Output of a DFT surrogate for possibly hypothetical materials

| Crystal | Symmetry | System | Theory | Remark | Result |
|---|---|---|---|---|---|
| Na2CuAlF7 | Pnma, No. 62 | - | ML-r2SCAN | without LO-TO splitting | maximum zone-center phonon frequency (no LO-TO splitting) 680 cm^-1 |
| Sc11CrW12O48 | P2/m | interstitial H | ML-DD-RSH-CAM | further charges may be stable | E(+1/0) - E_VBM 1.86 eV |
| PbCrPaO6 | P312, No. 149 | - | ML-r2SCAN | - | modulus of elasticity in shear 68 GPa |
| HgF2 | Fm-3m | (111) surface | ML-r2SCAN | - | VBM depth below vacuum 8.22 eV |